Machine-learning estimates for possibly hypothetical materials

ML-r2SCAN+U and PBEsol+U predicts that Ge5 Ni3 O20 Sr2 Zn5 [Imma] has a sub-bandgap reflectance of 0.120.
ML-r2SCAN and HSE06 gives lithium copper gold fluoride (Li3Cu3AuF12) [Pc] a sub-bandgap reflectance of 0.0484.
ML-hybrid DFT (HSE06) gives BiWTaO6 [C2] a sub-bandgap reflectance of 0.184.
ML-hybrid DFT (HSE06) gives I3 In3 O9 Ru2 Se1 [C2/c] a sub-bandgap reflectance of 0.161.
ML-hybrid DFT (HSE06) predicts that YNb3O9 [C2/c] has a sub-bandgap reflectance of 0.122.
ML-hybrid DFT (HSE06) predicts that I1 O12 Pb5 V3 [P63/m] has a sub-bandgap reflectance of 0.146.
ML-DFT (r2SCAN) gives calcium zinc nitride (Ca2ZnN2) [I-4] a sub-bandgap reflectance of 0.174.
ML-DFT (r2SCAN) gives F1 O1 Pr1 [R-3m] a sub-bandgap reflectance of 0.088.
ML-hybrid DFT (HSE06) gives Er2 O2 S1 [P-3m1] a sub-bandgap reflectance of 0.131.
ML-r2SCAN+U and HSE06 gives Gd2Cr3O12 [Fddd] a sub-bandgap reflectance of 0.099.
ML-r2SCAN and HSE06 gives AgCo(SO4)2 [P21/c] a sub-bandgap reflectance of 0.102.
ML-DFT (r2SCAN) predicts that Er2 O2 Te1 [P-3m1] has a sub-bandgap reflectance of 0.180.
ML-hybrid DFT (HSE06) gives LuTa3O9 [P21/m] a sub-bandgap reflectance of 0.130.
ML-hybrid DFT (HSE06) gives Bi2 Fe1 O7 Ru1 Ti1 [Imm2] a sub-bandgap reflectance of 0.202.
ML-hybrid DFT (HSE06) gives silver niobium telluride (Ag3NbTe4) [P-43m] a sub-bandgap reflectance of 0.196.
ML-DFT (r2SCAN) gives Ag1 Ba1 F3 Fe1 Te1 [Cc] a sub-bandgap reflectance of 0.145.
ML-hybrid DFT (HSE06) gives Ca1 O12 P3 Sn1 Ta1 [R3c] a sub-bandgap reflectance of 0.072.
ML-DFT (r2SCAN) predicts that calcium hafnium oxide (CaHf2O5) [C2/c] has a sub-bandgap reflectance of 0.108.
ML-hybrid DFT (HSE06) gives strontium tin titanium oxide (Sr2SnTiO6) [I4/m] a sub-bandgap reflectance of 0.119.
ML-r2SCAN+rVV10 and HSE06 gives Cl2 F3 O2 Tc1 Zr2 [P-1] a sub-bandgap reflectance of 0.124.
ML-hybrid DFT (HSE06) predicts that As2 Br2 O6 Se1 [P-1] has a sub-bandgap reflectance of 0.090.
ML-hybrid DFT (HSE06) predicts that O12 Sb1 Ta3 Ti1 [R3c] has a sub-bandgap reflectance of 0.118.
ML-hybrid DFT (HSE06) predicts that rubidium tin fluoride (Rb2SnF6) [Fm-3m] has a sub-bandgap reflectance of 0.0265.
ML-hybrid DFT (HSE06) predicts that Bi1 F5 Na1 Nd1 S1 [I41/a] has a sub-bandgap reflectance of 0.094.
ML-hybrid DFT (HSE06) gives As1 O4 V1 [Imma] a sub-bandgap reflectance of 0.118.
ML-hybrid DFT (HSE06) gives Cu1 In1 S1 Te1 [I212121] a sub-bandgap reflectance of 0.238.
ML-DFT (r2SCAN) gives ordered Hf0.5Ti0.5O2 [P21212] a sub-bandgap reflectance of 0.165.
ML-hybrid DFT (HSE06) gives cesium uranium neptunium sulfide (Cs3U2NpS9) [P-3m1] a sub-bandgap reflectance of 0.226.
ML-hybrid DFT (HSE06) predicts that As2S11 [P-1] has a sub-bandgap reflectance of 0.138.
ML-r2SCAN and r2SCAN+rVV10 predicts that Ge1 S1 Sb1 [Pnna] has a sub-bandgap reflectance of 0.247.
ML-hybrid DFT (HSE06) gives Ta3O7F [Cm] a sub-bandgap reflectance of 0.122.
ML-DFT (r2SCAN) gives aluminum indium rhodium sulfide (Al9In2RhS18) [P21/c] a sub-bandgap reflectance of 0.160.